Estimates from a network trained on simulations for known or invented materials (not first-principles results)

Fe(110) on top of HfC(001) (rock salt type) / ML-r2SCAN+rVV10 (remark: this method failed a lab check) / ideal work of separation (W<sub>sep</sub>) 3.17 J/m2